1. amorphous Si44Y28Ta28 oxide: an ML model of a learned potential density 4.68 g/cm³
2. non-crystalline As₀.₃₃Sb₀.₁₁Te₀.₅₆: an ML model of a learned potential density 5.60 g/cm³
3. non-crystalline Ga₀.₃₄Si₀.₆₆: an ML model of a learned potential density 4.07 g/cm³
4. amorphous Y29Ti25Ta24Si22 oxide: an ML model of a learned potential density 5.00 g/cm³
5. non-crystalline SiAlYOxNy (Si:Al:Y = 62:31:7, O:N = 71:29): an ML model of a learned potential density 2.89 g/cm³
6. amorphous Ga7Ge6Se87: an ML model of a learned potential density 4.14 g/cm³
7. amorphous La43Ta36Y13Sc8 oxide: an ML model of a learned potential density 6.09 g/cm³
8. amorphous Ge34Si22Ga7S30Se7: an ML model of a learned potential density 3.49 g/cm³
9. non-crystalline As₀.₁₉Sb₀.₀₉Se₀.₇₂: an ML model of a learned potential density 4.47 g/cm³
10. non-crystalline Al₀.₆₂Ti₀.₂₇Si₀.₁₁O₁.₆₉: an ML model of a learned potential density 3.22 g/cm³
11. non-crystalline Si₀.₆₈Mg₀.₂₅Y₀.₀₇O₁.₇₁₅: an ML model of a learned potential density 2.59 g/cm³
12. non-crystalline LaAlYOxNy (La:Al:Y = 78:11:11, O:N = 65:35): an ML model of a learned potential density 5.51 g/cm³
13. non-crystalline Ge₀.₁₁Si₀.₁₄Te₀.₇₅: an ML model of a learned potential density 4.93 g/cm³
14. non-crystalline AlSiTaOxNy (Al:Si:Ta = 59:31:10, O:N = 67:33): an ML model of a learned potential density 3.60 g/cm³
15. non-crystalline Y₀.₃₇Al₀.₃₄La₀.₂₃Ge₀.₀₆O₁.₅₃: an ML model of a learned potential density 4.71 g/cm³
16. amorphous Ge15Ga69Te16: an ML model of a learned potential density 4.95 g/cm³